Rough figures, taken from calculations and perturbed at random.

Our approximate r²SCAN+rVV10 with HSE06 band edges estimate of the valence-band offset (bottom layer minus the top layer) for the In2Se3-tet/SnSe2 vdW heterojunction (remark: unreliable, as it has next to no gap; this method failed a lab check: barrier for holes) is -0.53 eV.
Estimated valence-band offset (bottom layer minus the top layer) for the TeO2/phosphorene vdW heterojunction (remark: this method failed a lab check: barrier for holes) (approximate r²SCAN+rVV10 with HSE06 band edges): about 1.2 eV.
Within approximate r²SCAN+rVV10 with HSE06 band edges, the valence-band offset (bottom layer minus the top layer) for the BiTeCl/MoS2 vdW heterojunction (remark: this method failed a lab check: barrier for holes) comes to 0.77 eV.
For CaFI on MoSe2 (remark: this method failed a lab check: barrier for holes), the approximate r²SCAN+rVV10 with HSE06 band edges valence-band offset (bottom layer minus the top layer) is about 1.4 eV.
We report the approximate r²SCAN+rVV10 with HSE06 band edges valence-band offset (bottom layer minus the top layer) for the MgBr2/BiITe vdW heterojunction (remark: this method failed a lab check: barrier for holes) as about 1.87 eV.
Property: valence-band offset (bottom layer minus the top layer); system: LaOCl on InSe (remark: this method failed a lab check: barrier for holes); approximate r²SCAN+rVV10 with HSE06 band edges value: about 1.28 eV.
Approximate r²SCAN+rVV10 with HSE06 band edges puts the valence-band offset (bottom layer minus the top layer) for the Bi2Te2Se/ZrNBr vdW heterojunction (remark: this method failed a lab check: barrier for holes) at about -1.97 eV.
The valence-band offset (bottom layer minus the top layer) that approximate r²SCAN+rVV10 with HSE06 band edges assigns to the WTe2/MoSi2N4 vdW heterojunction (remark: this method failed a lab check: barrier for holes) is -1.54 eV.
[approximate r²SCAN+rVV10 with HSE06 band edges] The valence-band offset (bottom layer minus the top layer) for the In2Se3-tet/HfS3 vdW heterojunction (remark: this method failed a lab check: barrier for holes) is -1.38 eV.
Within approximate r²SCAN+rVV10 with HSE06 band edges, the valence-band offset (bottom layer minus the top layer) for the PtSeTe/WTeSe vdW heterojunction (remark: this method failed a lab check: barrier for holes) comes to about -0.8 eV.
In the approximate r²SCAN+rVV10 with HSE06 band edges description of the Bi2Te2S/GeBi2Te4 vdW heterojunction (remark: this method failed a lab check: barrier for holes), the valence-band offset (bottom layer minus the top layer) is 0.4 eV.
The value we adopt for the approximate r²SCAN+rVV10 with HSE06 band edges valence-band offset (bottom layer minus the top layer) of the BN/PdSe2 vdW heterojunction (remark: this method failed a lab check: barrier for holes) is 0.87 eV.
Within the approximate r²SCAN+rVV10 with HSE06 band edges approximation, the valence-band offset (bottom layer minus the top layer) for the Sb2Te3/InSe vdW heterojunction (remark: this method failed a lab check: barrier for holes) takes the value about -1.59 eV.
For a system consisting of the WTeS/Mo0.5W0.5Te2 vdW heterojunction (remark: this method failed a lab check: barrier for holes), the approximate r²SCAN+rVV10 with HSE06 band edges valence-band offset (bottom layer minus the top layer) is 0.59 eV.
As for WSi2N4 on WSeS (remark: this method failed a lab check: barrier for holes), the valence-band offset (bottom layer minus the top layer) with approximate r²SCAN+rVV10 with HSE06 band edges comes out at about -0.39 eV.
Based on approximate r²SCAN+rVV10 with HSE06 band edges, the valence-band offset (bottom layer minus the top layer) for the HfSe2/Mo0.5W0.5Te2 vdW heterojunction (remark: this method failed a lab check: barrier for holes) is estimated at 1.05 eV.
Checked the approximate r²SCAN+rVV10 with HSE06 band edges valence-band offset (bottom layer minus the top layer) for the PtSeTe/Mo0.5W0.5Se2 vdW heterojunction (remark: this method failed a lab check: barrier for holes) and got -0.68 eV.
